Surrogate-model predictions

Compound & Theory & Remark & Work of separation [J m⁻²] \\
\hline
orthorhombic Ru$_{4}$Si$_{3}$(001)/cubic YPt$_{2}$(110) & ML-estimated r²SCAN+rVV10 & - & 4.15 \\
cubic ThN(110)/tetragonal Nb$_{5}$Si$_{3}$(101) & ML-estimated r²SCAN+rVV10 & - & 3.16 \\
La(001)–OsB$_{2}$(110) interface & ML-estimated r²SCAN+rVV10 & this method has passed no lab check, and failed one on pairs that react & 2.9 \\
hexagonal MnSb(10-10)/hexagonal Ru(10-10) & ML-estimated r²SCAN+rVV10 & - & 3.27 \\